Crystal; Space group; System; Functional; Remark; Result
amorphous Sn6Se84S10; -; -; ML-r2SCAN; a learned potential made the glass; static relative permittivity 8.4
V8BaO16; P-1; -; ML-PBEsol+U; without LO-TO splitting; highest optical phonon frequency at Γ 775 cm^-1
Ta in Pd at 500 K; -; -; ML-r2SCAN; -; segregation free energy at grain boundaries (ΔF_seg) -0.06 eV
PdHfF6; R-3; -; ML-r2SCAN+U; -; predicted Eg 3.14 eV
AlMn3Mg2S8; C2/m; -; ML-HSE06; -; predicted Eg 0.00 eV
GaBeLiAs2; P-4m2; point defect C_As; ML-r2SCAN with HSE06 band edges; further charges may be stable; (0/−) charge transition level above the VBM 0.00 eV
junction between GaAs0.375Sb0.625 and In0.1875Ga0.8125Sb, (001) orientation, at the in-plane lattice constant of GaSb; -; -; ML-HSE06 + spin-orbit coupling; this method failed a lab check; valence band offset (GaAs0.375Sb0.625 relative to In0.1875Ga0.8125Sb) -0.12 eV
BaPo2O8B2; Pbam; -; ML-HSE06; -; predicted Eg 4.07 eV
In3Sc5La; P-62m; -; ML-r2SCAN; -; plasma energy 1.93 eV
Ba3ZnTiWO9; P3m1; -; ML-r2SCANh; -; predicted Eg 4.11 eV
La8Te3Ir2Au; P63/mmc; -; ML-r2SCAN+rVV10; -; plasma energy 1.86 eV
Al(111) deposited on NbC(001); -; -; ML-r2SCAN+rVV10; this method failed a lab check; work of separation (WoS) 1.76 J m⁻²